Rough figures, taken from calculations and perturbed at random

1. silicon, N_{Si}–O_{i} center: approximate HSE06 charge-state transition level (0/+) referenced to the VBM 0.17 eV
2. alpha-quartz silica (P3221), B_{Si}–K_{i} center: approximate HSE06 charge-state transition level (0/+) referenced to the VBM 1.08 eV
3. zircon-type hafnium silicate, Y_{Hf}–v_{O} center: approximate HSE06 charge-state transition level (3-/2-) referenced to the VBM 7.3 eV
4. cubic Sc2O3 (Ia-3), vacancy of Sc next to interstitial H: approximate HSE06 charge-state transition level (4-/2-) referenced to the VBM 4.78 eV
5. tetragonal strontium titanate (I4/mcm), La_{Sr}–v_{Sr} center: approximate HSE06 (remark: sensitive to the host's soft mode; the perfect host can distort, which the reference lacks; La_Sr–v_Sr(+1) has rearranged away from the named sites; the host may rearrange around La_Sr–v_Sr(+1)) charge-state transition level (-/+) referenced to the VBM 0.99 eV
6. beta-Ga2O3 (C2/m), Hf on Ga's site next to Mg on Ga's site: approximate HSE06 charge-state transition level (0/+) referenced to the VBM 0.92 eV
7. gallium nitride, O_{N}–v_{N} center: approximate HSE06 charge-state transition level (0/+) referenced to the VBM 2.11 eV
8. monoclinic ZrO2 (P21/c), Nb on Zr's site next to a vacancy of O: approximate HSE06 charge-state transition level (0/+) referenced to the VBM 3.9 eV
9. HZO (Pc), Al_{Zr}–Ta_{Hf} center, ordered alloy phase: approximate HSE06 (remark: some electrons of Al_Zr–Ta_Hf(-3) may be the host's own) charge-state transition level (3-/2-) referenced to the VBM 5.35 eV
10. cubic calcium fluoride, F_{i}–F_{i} center: approximate HSE06 charge-state transition level (2-/-) referenced to the VBM 2.59 eV
11. diamond (carbon), Mg_{C} center: approximate HSE06 charge-state transition level (2-/-) referenced to the VBM 3.16 eV
12. monoclinic hafnium oxide (P21/c), Mg_{Hf}–N_{O} center: approximate HSE06 charge-state transition level (0/+) referenced to the VBM 2.43 eV
13. β-silicon nitride, Al_{Si}–Si_{N} center: approximate HSE06 (remark: Al_Si–Si_N(+4) may not be converged) charge-state transition level (2+/4+) referenced to the VBM 0.3 eV
14. zinc-blende boron nitride, C_{N}–Si_{B} center: approximate HSE06 charge-state transition level (0/+) referenced to the VBM -0.42 eV
15. θ-alumina (C2/m), Hf_{Al}–Si_{Al} center: approximate HSE06 charge-state transition level (-/0) referenced to the VBM 6.34 eV
16. bixbyite In2O3 (Ia-3), interstitial F next to interstitial F: approximate HSE06 (remark: F_i–F_i(+1) can rearrange into a lower defect; F_i–F_i(0) can rearrange into a lower defect; F_i–F_i can rearrange into a lower defect) charge-state transition level (0/+) referenced to the VBM -0.1 eV